Rough figures, taken from calculations and perturbed at random

According to approximate r2SCAN, interstitial O diffusion in SiC in F-43m (3C, charge 0) (remark: r2SCAN's barrier changed by +0.33 eV from the smaller supercell to the larger, so it may not be converged in the cell's size) has a rate-limiting migration barrier (in all three dimensions) of 2.88 eV.

At the approximate HSE06 level, the nearest-neighbour configuration of Sr substituting for Hf and the Zr_Hf substitutional defect in monoclinic HfO2 in P21/c (remark: the host may rearrange around Sr_Hf–Zr_Hf(+2); the host may rearrange around Sr_Hf(+2)) shows a stabilization energy of the pair in Sr_Hf(+2) + Zr_Hf(0) → Sr_Hf–Zr_Hf(+2) of 0.15 eV.